Estimates for ideal, clean interfaces

| Compound | Theory | Work of interfacial separation [J/m^2] |
|---|---|---|
| Immm V3B4(110) covered by P63/mmc TiSe(10-10) | estimated r2SCAN+rVV10 | 2.23 |
| Pm-3m Cu3Au(110) covered by P4/mbm V3B2(100) | estimated r2SCAN+rVV10 | 4.15 |